Ta$_{2}$NiS$_{6}$ homobilayer; ML-r2SCAN+rVV10 (remark: this method failed a lab check); interfacial work of separation: 0.33 J/m2
bilayer SnCPH3O3; ML-r2SCAN+rVV10 (remark: this method failed a lab check); interfacial work of separation: 0.21 J/m2